# Predictions of a model fitted to DFT for possibly hypothetical materials

Compound; Functional; Free energy of segregation to grain boundaries [eV]
Bi in Pt at 450 K; ML-r2SCAN; -0.74
Ba dissolved in Pd at 450 K; ML-r2SCAN; -1.49
Mn dissolved in Pt at 900 K; ML-r2SCAN; 0.09
As in Cu at 500 K; ML-r2SCAN; -0.62
N dissolved in Pd at 600 K; ML-r2SCAN; -0.36
Zn dissolved in Ru at 600 K; ML-r2SCAN; -0.47
La dissolved in Pd at 500 K; ML-r2SCAN; -0.97
P dissolved in Pd at 450 K; ML-r2SCAN; -1.34
K in W at 900 K; ML-r2SCAN; -2.68
P dissolved in Rh at 700 K; ML-r2SCAN; -1.46
Ti dissolved in Ru at 500 K; ML-r2SCAN; -0.28
Pd dissolved in Mo at 600 K; ML-r2SCAN; -1.17
Ge dissolved in Cu at 450 K; ML-r2SCAN; -0.40
P dissolved in Rh at 400 K; ML-r2SCAN; -1.52
Sb dissolved in Au at 800 K; ML-r2SCAN; -0.34
Br dissolved in Ag at 650 K; ML-r2SCAN; -0.52